Approximate values from a learned model for real and hypothetical materials.

ML-r²SCAN + SOC run on Ca2RbS3O6 in P-1 finished: spin-splitting parameter α of the conduction band = 0.0000 eV Å
ML-r²SCAN + SOC run on Cs5SrCu2GeBi2Pb in P-1 finished: spin-splitting parameter α of the conduction band = 0.0000 eV Å
ML-r²SCAN + SOC run on C18H12Br2Se4 in P21/c finished: spin-splitting parameter α of the conduction band = 0.0000 eV Å
ML-r²SCAN + SOC run on CrAl3Mn4Li4S12 in C2/c finished: spin-splitting parameter α of the conduction band = 0.0000 eV Å
ML-r²SCAN + SOC run on Dy2Ba2O5 in P4/mmm finished: spin-splitting parameter α of the conduction band = 0.0000 eV Å
ML-r²SCAN + SOC run on Ag2PdGeF8 in P-1 finished: spin-splitting parameter α of the conduction band = 0.0000 eV Å
ML-r²SCAN + SOC run on RbCl2F in P4/mmm finished: spin-splitting parameter α of the conduction band = 0.0000 eV Å
ML-r²SCAN + SOC run on Y3NO3 in Pnma finished: spin-splitting parameter α of the conduction band = 0.0000 eV Å
ML-r²SCAN + SOC run on LuMgClO6 in P-31c finished: spin-splitting parameter α of the conduction band = 0.0000 eV Å
ML-r²SCAN + SOC run on Ta2PtRa3O9 in P63/mcm finished: spin-splitting parameter α of the conduction band = 0.0000 eV Å
ML-r²SCAN + SOC run on SnKTlO3 in Cmcm finished: spin-splitting parameter α of the conduction band = 0.0000 eV Å
ML-r²SCAN + SOC run on Si7H12Cl2O in P-1 finished: spin-splitting parameter α of the conduction band = 0.0000 eV Å